Machine-learning estimates, not calculations

Formula; Symmetry; Case; Functional; Remark; Result
2H-MoS2; P63/mmc; complex of a N_S substitution and an extra, interstitial Fe atom; ML-estimated HSE06; shallow levels aren't counted; +1/0 level below the conduction band minimum 0.41 eV
hexagonal BN; -; single P atom replacing B adjacent to Hf on the B sublattice; surrogate HSE06; shallow levels aren't counted; transition level below conduction band (-1/-2) 0.16 eV
monoclinic HfO2; P21/c; N_i-N_i pair; surrogate HSE06; shallow levels aren't counted; +4/+2 thermodynamic level below the CBM 4.51 eV
zinc-blende ZnTe; -; C on Zn's site next to N on Te's site; ML-estimated HSE06; shallow levels aren't counted; charge transition level (+1/-1) below the conduction band minimum 1.17 eV
beta-Si3N4; -; O substituting for N in the first coordination shell of substitutional K on the Si site; surrogate HSE06; shallow levels aren't counted; depth of the -1/-2 level below the CBM 3.81 eV
cuprite Cu2O; -; F on O's site next to F on O's site; surrogate HSE06; shallow levels aren't counted; transition level below conduction band (+2/0) 1.54 eV
anatase TiO2; I41/amd; nearest-neighbor pair of C replacing an O atom and a Br atom occupying an O site; estimated HSE06; shallow levels aren't counted; energy of the +5/+3 transition below the conduction band bottom 0.66 eV
α-Al2O3; -; Sn on Al's site next to a vacancy of Al; ML-estimated HSE06; shallow levels aren't counted; energy of the -1/-2 transition below the conduction band bottom 6.51 eV
4H-SiC; -; N atom occupying a C site next to a Co interstitial; ML-predicted HSE06; shallow levels aren't counted; +1/0 thermodynamic level below the CBM 0.83 eV
wurtzite AlN; P63mc; complex of substitutional As on the N site and the Ca-on-Al substitution at nearest-neighbour separation; estimated HSE06; shallow levels aren't counted; charge transition level (+1/0) below the conduction band minimum 4 eV
MgO; Fm-3m; vacant Mg site and a single Cu interstitial on neighbouring sites; ML-HSE06; shallow levels aren't counted; +2/+1 transition level relative to the CBM (downward) 6.46 eV
rutile SnO2; -; nearest-neighbor pair of a vacancy on the O site and substitutional Te on the O sublattice; surrogate HSE06; shallow levels aren't counted; E_C − ε(+2/0) 0.3 eV
rhombohedral LaAlO3; R-3c; Mg on the La sublattice directly beside a single In atom replacing Al; surrogate HSE06; shallow levels aren't counted; energy of the 0/-1 transition below the conduction band bottom 4.8 eV
zinc-blende CdTe; -; extra Fe atom between lattice sites adjacent to one F atom in place of a host Te atom; surrogate HSE06; shallow levels aren't counted; energy of the +1/0 transition below the conduction band bottom 0.18 eV
ceria (CeO2); -; Ca on Ce's site next to Zn on Ce's site; ML-predicted HSE06; shallow levels aren't counted; charge transition level (-1/-2) below the conduction band minimum 2.34 eV